Properties predicted by machine learning for possibly hypothetical materials (not first-principles results)

We ran ML-r2SCAN meta-GGA on cubic TmV2Cr2S8 (space group F-43m, no. 216) (remark: 4f levels left out) and found that its predicted band gap Eg is 0.00 eV. We ran ML-r2SCAN meta-GGA on a (130) slab of orthorhombic Mg2PbGa4 (space group Imm2, no. 44) and found that its surface energy per unit area is 0.61 J/m². We ran ML-r2SCAN+rVV10 on SnAsS (space group P-1) and found that its E_form is -0.23 eV per atom. When bismuth(0001) on a Mg-terminated potassium magnesium fluoride (001) substrate is calculated with ML-r2SCAN+rVV10 with HSE06 band edges, the Ec − EF at the interface is 4.97 eV. When a (10-1) slab of double perovskite Sr2YSbO6 is calculated with ML-RPBE, the N adsorption energy (RPBE) is 1.56 eV. When the (10-10) surface of SrCuCrF6 (space group P-31c) (from the bulk band edges) is calculated with ML-HSE06 hybrid DFT, the ionization potential (IP) is 5.27 eV. When cubic scandium arsenide (100)/orthorhombic copper antimony disulfide (001) is calculated with ML-r2SCAN+rVV10 with HSE06 band edges (remark: this method failed a lab check), the Ec − EF at the interface is 0.48 eV. When PtTi6O13 (space group P-1) is calculated with ML-r2SCANh, the static dielectric constant ε0 is 48.9. When the molybdenum disilicide (110)/tungsten diselenide monolayer contact is calculated with ML-r2SCAN+rVV10 with HSE06 band edges (remark: this method failed a lab check), the Ec − EF at the interface is 0.58 eV. We ran ML-r2SCAN+rVV10 on the neutral V_Al defect in tetragonal CaAl2Se4 (space group I-4, no. 82) (aluminum-rich environment) and found that its defect formation enthalpy ΔHf is 4.76 eV. We ran ML-r2SCAN meta-GGA on the Pt3Pb/silicon(100) metal-semiconductor junction and found that its energy per unit interface area is -2.21 J/m². We ran ML-r2SCAN+rVV10 on amorphous P37Ga34Zr29 oxide (remark: a learned potential made the glass) and found that its energy of formation ΔEf is -2.70 eV per atom. We ran ML-r2SCAN+U on monoclinic Ba11V5O16 (space group C2/c, no. 15) and found that its modulus of rigidity is 37.1 GPa. When orthorhombic KInF4 (space group Pbcm, no. 57) is calculated with ML-HSE06 hybrid DFT, the predicted band gap Eg is 6.70 eV. We ran ML-HSE06 + SOC on In0.3125Al0.5Ga0.1875As0.0625P0.9375/Hg0.25Zn0.75S on InP(001) (remark: this method failed a lab check) and found that its valence band offset (In0.3125Al0.5Ga0.1875As0.0625P0.9375 relative to Hg0.25Zn0.75S) is 0.42 eV. When a (01-15) slab of rhombohedral MnSc2ZrS6 (space group R3, no. 146) is calculated with ML-r2SCAN+rVV10, the ionization potential (IP) is 5.86 eV. We ran ML-r2SCAN+rVV10 on monoclinic RuH2Cl6 (space group C2/c, no. 15) and found that its bulk elastic modulus is 13.0 GPa. We ran ML-HSE06 hybrid DFT on Ga2TaO3 (space group P21/m) and found that its predicted band gap Eg is 0.00 eV. We ran ML-r2SCAN+rVV10 with HSE06 band edges on rutile iridium oxide (100)/monoclinic strontium dialuminate (100) (remark: this method failed a lab check) and found that its Ec − EF at the interface is 3.06 eV. When non-crystalline GeO2–MgO–SrO (59 mol% GeO2, 23 mol% MgO, 18 mol% SrO) is calculated with an ML model of a learned potential, the dens. is 3.74 g/cm3. When Ti2TaSe4 (space group P-3) is calculated with ML-DFT (PBEsol), the predicted band gap Eg is 0.00 eV. When a (20-1) slab of monoclinic Ir4RuB (space group C2/m, no. 12) is calculated with ML-r2SCAN meta-GGA, the E_vac − EF is 5.38 eV. We ran ML-HSE06 hybrid DFT on a (10-1) slab of monoclinic Sc6Si4O17 (space group P2/c, no. 13) (from the bulk band edges) and found that its ionization potential (IP) is 8.58 eV. We ran an ML model of a dielectric-dependent hybrid + SOC on a La0.5Y0.5Al0.25Sc0.75O3/potassium tantalate heterostructure, (001) orientation, at the in-plane lattice constant of SrTiO3 (remark: this method failed a lab check) and found that its valence band offset (La0.5Y0.5Al0.25Sc0.75O3 relative to KTaO3) is 0.19 eV.